ML-r²SCAN shifted to the HSE06 gap gives monoclinic NaP4 (P21/c) an optical anisotropy Δn (589 nm) of 0.4.